# Output of a DFT surrogate for possibly hypothetical materials (not calculations)

At the ML-r²SCAN level, neutral v$_{Cr}$ in Cr$_{3}$Cs$_{2}$Te$_{4}$ (Fmm2) (at the Cr-rich extreme) shows an E$_{form}$ of 0.71 eV.
According to ML-r2SCAN+rVV10, a neutral S vacancy in Ba3CdZnAs2S2 (R3m) (S-rich) has an E$_{form}$ of 4.98 eV.
At the ML-r²SCAN level, neutral Va$_{V}$ in Cu$_{3}$CoV$_{4}$O$_{14}$ (P$\bar{1}$) (at the V-rich extreme) shows an E$_{form}$ of 10.56 eV.
According to ML-r²SCAN, neutral v$_{Sc}$ in Sc$_{10}$Si$_{5}$Pd$_{2}$Pt$_{4}$ (Ima2) (at the Sc-rich extreme) has an E$_{form}$ of 2.60 eV.